According to ML-DFT-r2SCAN, HfRu on top of AlAs (001) has an interface energy of 1.3 J/m².
According to ML-DFT-r2SCAN, ZrRh3 on top of AlN (000-1) has an interface energy of 1.9 J/m².
At the ML-DFT-r2SCAN level, Y5Si3 on top of GaSb (001) shows an interface energy of -0.6 J/m².
According to ML-DFT-r2SCAN, VGe2 on top of ZnS (001) has an interface energy of 1.1 J/m².
According to ML-DFT-r2SCAN, TiPt3 on top of CdSe (000-1) has an interface energy of 1.0 J/m².
According to ML-DFT-r2SCAN, NbIr on top of InGaAs2 (110) has an interface energy of 0.9 J/m².
According to ML-DFT-r2SCAN, CuAl on InGaAs2(110) has an interface energy of 1.0 J/m².
According to ML-DFT-r2SCAN, RhPb2 on top of CdTe (110) has an interface energy of 0.4 J/m².
At the ML-DFT-r2SCAN level, Ta3Sn on ZnO(0001) shows an interface energy of -1.9 J/m².
At the ML-DFT-r2SCAN level, Ti3Sb on top of Ga2AsP (001) shows an interface energy of -0.2 J/m².
At the ML-DFT-r2SCAN level, Sn on ZnTe(110) shows an interface energy of 0.4 J/m².
According to ML-DFT-r2SCAN, CuS on top of AlGaN2 (0001) has an interface energy of 1.3 J/m².
According to ML-DFT-r2SCAN, Pd5B2 on 4H-SiC(000-1) has an interface energy of 1.3 J/m².
According to ML-DFT-r2SCAN, HfAl3 on Ga2AsP(001) has an interface energy of 0.9 J/m².
At the ML-DFT-r2SCAN level, HfGa2 on top of O-terminated diamond (001) shows an interface energy of -4.0 J/m².
At the ML-DFT-r2SCAN level, Hf2Pd on top of Si (111) shows an interface energy of 0.1 J/m².
According to ML-DFT-r2SCAN, Y3Ge5 on AlP(110) has an interface energy of 0.1 J/m².
At the ML-DFT-r2SCAN level, Zr2Ga on top of InAs (001) shows an interface energy of -0.4 J/m².
According to ML-DFT-r2SCAN, Pt5Ga3 on top of Cd2SeTe (001) has an interface energy of 0.7 J/m².
At the ML-DFT-r2SCAN level, Mo3Os on Ge(001) shows an interface energy of 1.2 J/m².
At the ML-DFT-r2SCAN level, HfSi2 on top of Cd2SeTe (001) shows an interface energy of -0.1 J/m².
According to ML-DFT-r2SCAN, TiRe on top of β-Ga2O3 (100) has an interface energy of -1.5 J/m².
According to ML-DFT-r2SCAN, V on top of Ga2AsSb (001) has an interface energy of 0.4 J/m².
According to ML-DFT-r2SCAN, OsB2 on top of BP (001) has an interface energy of 1.9 J/m².